compound; space group; system; method; Ead of H using r²SCAN [eV]
scandium cadmium nitride (Sc2CdN); Cmcm; (131) slab; ML-r²SCAN; -0.93